# Machine-learning estimates for known or invented materials

With ML-r2SCAN shifted to the HSE06 gap, we obtain for Li₃Sc₃TiS₈ (space group R3̄m, No. 166) a refractive index perpendicular to the c axis at 589 nm of 3.2.
Calculations on Na₃Ag₃W₂S₆F₆ (space group R3̄, No. 148) with ML-r2SCAN shifted to the HSE06 gap yield a refractive index perpendicular to the c axis at 589 nm of 2.6.
With ML-r2SCAN+rVV10 shifted to the HSE06 gap, we obtain for KPaSe₃ (space group R3̄, No. 148) a refractive index perpendicular to the c axis at 589 nm of 2.8.
With ML-r2SCAN shifted to the HSE06 gap, we obtain for ZnPdF₆ (space group R3̄, No. 148) a refractive index perpendicular to the c axis at 589 nm of 1.9.
With ML-r2SCAN shifted to the HSE06 gap, we obtain for SrLaON (space group P4/mmm, No. 123) a refractive index perpendicular to the c axis at 589 nm of 2.6.
Calculations on La₁₂PaTa₃W₄S₁₂O₂₄ (space group I4̄, No. 82) with ML-r2SCAN shifted to the HSE06 gap yield a refractive index perpendicular to the c axis at 589 nm of 2.7.
With ML-r2SCAN shifted to the HSE06 gap, we obtain for Na2BaVF8 (space group I-4m2) a refractive index perpendicular to the c axis at 589 nm of 1.5.
With ML-r2SCAN shifted to the HSE06 gap, we obtain for WGaIO₆ (space group P3̄1c, No. 163) a refractive index perpendicular to the c axis at 589 nm of 2.5.
Calculations on YCuSe₂ (space group P4̄2₁m, No. 113) with ML-r2SCAN shifted to the HSE06 gap yield a refractive index perpendicular to the c axis at 589 nm of 3.1.
Calculations on Sr₄GeSe₅ (space group I4, No. 79) with ML-r2SCAN+rVV10 shifted to the HSE06 gap yield a refractive index perpendicular to the c axis at 589 nm of 2.6.
With ML-r2SCAN shifted to the HSE06 gap, we obtain for Sm3Tl(NO3)2 (space group P-3m1) a refractive index perpendicular to the c axis at 589 nm of 2.1.
With ML-r2SCAN shifted to the HSE06 gap, we obtain for Sr₂RhTaO₆ (space group I4/m, No. 87) a refractive index perpendicular to the c axis at 589 nm of 2.3.
Calculations on Cs2PbI2Cl2 (space group I4/mmm) with ML-r2SCAN+rVV10 shifted to the HSE06 gap yield a refractive index perpendicular to the c axis at 589 nm of 2.0.
With ML-r2SCAN shifted to the HSE06 gap, we obtain for MgSiTeO6 (space group P-31c) a refractive index perpendicular to the c axis at 589 nm of 1.9.
Calculations on Na₂Ni(CO₃)₂ (space group R3̄, No. 148) with ML-r2SCAN+U shifted to the HSE06 gap yield a refractive index perpendicular to the c axis at 589 nm of 1.7.
With ML-r2SCAN+rVV10 shifted to the HSE06 gap, we obtain for CsK₂VSe₄ (space group I4̄2m, No. 121) a refractive index perpendicular to the c axis at 589 nm of 2.8.
Calculations on Cs₂UI₂Br₄ (space group I4/mmm, No. 139) with ML-r2SCAN+rVV10 shifted to the HSE06 gap yield a refractive index perpendicular to the c axis at 589 nm of 1.8.
Calculations on Ba3FeUS6 (space group R-3c) with ML-r2SCAN+rVV10 shifted to the HSE06 gap yield a refractive index perpendicular to the c axis at 589 nm of 2.5.
With ML-r2SCAN+U shifted to the HSE06 gap, we obtain for KMnVCl₆ (space group P3̄1c, No. 163) a refractive index perpendicular to the c axis at 589 nm of 1.8.
With ML-r2SCAN shifted to the HSE06 gap, we obtain for Bi₃O₄ (space group P4₂/mbc, No. 135) a refractive index perpendicular to the c axis at 589 nm of 2.4.
Calculations on KHBr₂ (space group I4/mcm, No. 140) with ML-r2SCAN+rVV10 shifted to the HSE06 gap yield a refractive index perpendicular to the c axis at 589 nm of 1.8.
With ML-r2SCAN shifted to the HSE06 gap, we obtain for Mg₂CdP₂ (space group P6₃/mmc, No. 194) a refractive index perpendicular to the c axis at 589 nm of 3.4.
With ML-r2SCAN+rVV10 shifted to the HSE06 gap, we obtain for FrRbCdCl₄ (space group I4mm, No. 107) a refractive index perpendicular to the c axis at 589 nm of 1.7.
With ML-r2SCAN+rVV10 shifted to the HSE06 gap, we obtain for Cs₂ThAs₂ (space group P3̄m1, No. 164) a refractive index perpendicular to the c axis at 589 nm of 3.6.